Estimates for ideal, clean interfaces

compound & functional & remark & W$_{sep}$ [J/m^2] \\
\hline
Ga(010) coating on TiB(101) & ML-predicted r2SCAN+rVV10 & this method has passed no lab check, and failed one on pairs that react & 2.9 \\
rhombohedral RbSmO$_{2}$(0001)/4H-CdBr$_{2}$(0001) interface & ML-predicted r2SCAN+rVV10 & - & 0.3 \\
monoclinic Al$_{2}$O$_{3}$(100)/tetragonal AgAuF$_{4}$(100) interface & ML-predicted r2SCAN+rVV10 & - & 0.6 \\
bcc Mo(100)/tetragonal SrNb$_{4}$O$_{6}$(001) interface & ML-predicted r2SCAN+rVV10 & - & 2.3 \\
rhombohedral Sr$_{2}$NI(0001)/orthorhombic OsP$_{2}$(010) interface & ML-predicted r2SCAN+rVV10 & - & 0.4 \\
perovskite Ti$_{3}$AlC(100)/fcc Ac(111) interface & ML-predicted r2SCAN+rVV10 & - & 2.1 \\
Fm-3m LiCl(100) on R-3c Ga2O3(01-12) & ML-predicted r2SCAN+rVV10 & - & 1.2 \\
R-3m Ti8C5(01-12) on Pnma Nb2C(100) & ML-predicted r2SCAN+rVV10 & - & 2.9 \\
rhombohedral RbTmO$_{2}$(0001)/cubic MgAl$_{2}$O$_{4}$(111) interface & ML-predicted r2SCAN+rVV10 & - & 1.2 \\
tetragonal KInTe$_{2}$(110)/tetragonal AgAlSe$_{2}$(110) interface & ML-predicted r2SCAN+rVV10 & - & 0.8 \\
trigonal Sc$_{2}$C(01$\bar{1}$1)/L10 NbIr(110) interface & ML-predicted r2SCAN+rVV10 & - & 3.5 \\
CuPd(110) coating on MoSi$_{2}$(101) & ML-predicted r2SCAN+rVV10 & this method has passed no lab check, and failed one on pairs that react & 3.9 \\